Estimates for ideal, clean interfaces

{"compound": "P-4m2 AlInAs2(112) [zincblende (110)] on Ibam SiS2(010)", "method": "ML-r2SCAN+rVV10", "work of separation [J/m²]": 0.2}
{"compound": "hexagonal La(0001)/PtSn2(111) interface", "method": "ML-r2SCAN+rVV10", "work of separation [J/m²]": 2.3}